Properties predicted by machine learning for real and hypothetical materials.

With ML-r2SCAN meta-GGA, we obtain for pyrochlore Hf2Ho2O7 an intensity of the strongest IR band of 5487 km/mol. Calculations on Ba2AlTaO6 in Fm-3m with ML-r2SCAN+U and HSE06 yield an intensity of the strongest IR band of 6063 km/mol. Calculations on KGeSe3 in P-1 with ML-r2SCAN+rVV10 and r2SCAN yield an intensity of the strongest IR band of 183 km/mol. Calculations on Ni3(NbO4)2 in Cm with ML-r2SCAN+U and HSE06 yield an intensity of the strongest IR band of 1620 km/mol. Calculations on Cs3Y2ScS6 in C2/m with ML-r2SCAN+rVV10 and r2SCAN yield an intensity of the strongest IR band of 1807 km/mol. Calculations on AuCoO6Y2 in P2_1/c with ML-r2SCAN+U and HSE06 yield an intensity of the strongest IR band of 1154 km/mol. With ML-r2SCAN meta-GGA, we obtain for BrMoO4Sc in P-1 an intensity of the strongest IR band of 1766 km/mol. Calculations on Dy2Ge3K12O15 in I-4m2 with ML-r2SCAN meta-GGA yield an intensity of the strongest IR band of 2776 km/mol.